Approximate values: calculated results with some random noise added.

With the approximate HSE functional, the segregation energy from bulk Si0.5Ge0.5 for In substituting for Ge or Si at the interface between Si0.5Ge0.5 and the Ge(001) substrate (sheet concentration of 1.55×10¹⁴ atoms/cm²) (remark: the alloy is an ordered stand-in) works out to -0.22 eV.
According to approximate HSE, the VBM of Al0.25Ga0.75As relative to GaAs for the interface of Al0.25Ga0.75As on GaAs(001) equals -0.18 eV.
[approximate r²SCAN with HSE06 band edges] The E_c − E_F at the interface for YIn3 deposited on diamond(111) (remark: this method failed its lab check) is about 4.0 eV.
Density functional theory with approximate HSE puts the pair binding energy (neutral defects, energy cost of separating the pair) for a complex of a B-for-Al substitution and a C-for-N substitution in w-aluminium nitride at about 1.41 eV.
Evaluating the shift in band alignment of In0.25Ga0.75As with respect to GaAs for bismuth substituted for arsenic at the interface of In0.25Ga0.75As grown on GaAs(001) (sheet concentration of 1.56×10¹⁴ atoms/cm²) with approximate r²SCAN gives 0.02 eV.
Q: What is the approximate r²SCAN highest transition state energy for dopant hopping for the Sn–vacancy pair moving on the W sublattice in bcc wolfram (Im-3m, No. 229)? A: about 0.04 eV.
Entry for the junction between Al0.0625Ga0.9375P0.8125Sb0.1875 and Ge, (110) orientation, at the in-plane lattice constant of GaAs: approximate HSE06 + spin-orbit coupling VBM of Al0.0625Ga0.9375P0.8125Sb0.1875 relative to Ge = about -0.62 eV.
According to approximate HSE, the metastable ε(0/+) − E_v for a complex of a Mg-for-Ti substitution and H in an interstitial position in anatase titanium(IV) oxide (remark: the host may rearrange around Mg_Ti–H_i(+1)) equals about 0.81 eV.
In this work, the VBM of Mo0.5W0.5Te2 relative to PbI2 for PbI2 on Mo0.5W0.5Te2 (remark: this method failed a lab check: barrier for holes) at the approximate r²SCAN+rVV10 with HSE06 band edges level is 2.00 eV.
The interface segregation energy E_seg with respect to bulk Si obtained with approximate r²SCAN for P in place of Ge or Si at the interface of Si0.5Ge0.5 on Si(110) (0.6×10¹⁴ per cm²) (remark: the alloy is an ordered stand-in) is about -0.01 eV.
The VBM of Cd0.9375Mg0.0625Se relative to ZnTe obtained with approximate HSE06 + spin-orbit coupling for the junction between CdxMg1−xSe (x = 0.9375) and ZnTe, (001) orientation, at the in-plane lattice constant of ZnTe is -1.12 eV.
